Estimates, from a fitted model

For each compound: ML-estimated Young's modulus [gigapascals]; ML-estimated Debye characteristic temperature [K]; ML-estimated mean atomic volume [Å³/atom]
CuSi8H6O14, 46 388 13.23
V₂Ge₀.₆As₀.₄C (#194), 270 551 11.80
Sr₂Si₃Pd₇Ru₃, 140 250 16.63
Lu₂As₇Rh₁₂ (#62), 170 290 15.22
Mn₀.₇₉Mg₀.₂₁AsSe₃, 41 197 24.3
ErLiSi, 120 379 19.34
Zr₃Li₂Te₂O₃, 130 323 15.96
I4BN3, 13 119 30.2
HgCuO₂, 63 207 13.20
V₃Se, 240 478 13.61
TlCo₂Si, 140 286 13.92
BGeMo (Cmcm), 360 567 12.08
Ti₃Si₀.₈Ge₀.₂C₂, 330 765 12.04
CrN₀.₇₂₇₅Br₀.₂₄₂₅, 200 470 11.51
Cd8Sn3Ge, 52 182 24.6
Ta₀.₈₉Sn₇.₁₁O₀.₀₂, 60 179 25.2
Ti₀.₅W₀.₅C, 519 688 10.15
Zr₃GeC₂, 280 560 15.05
Zr7Nb3C7N3, 430 684 12.19
AlSi₃Ti₄, 240 637 15.14
Ni₅Sb, 160 339 12.21
Na₀.₇₅K₀.₂₅Rb₂VF₆, 56 317 15.68
In₃Zr₂ (#43), 140 284 21.9
Re₃Ba₅ClO₁₅, 60 244 16.95
Li8P2Se, 80 540 15.28
Sc₀.₃₃Yb₁.₆₇Si₂S₇, 65 288 22.2
Mn0.04Pt0.96, 180 240 15.14
LaNi₂P₀.₃₁Ge₁.₆₉, 130 325 16.94
Ta0.69Fe0.31, 250 308 15.77
Rh₃B₂, 220 400 10.98